BiNiClO$_{6}$ (#163)
functional: ML-r2SCAN
m$_{n}$* parallel to the (001) plane: 1.0 mₑ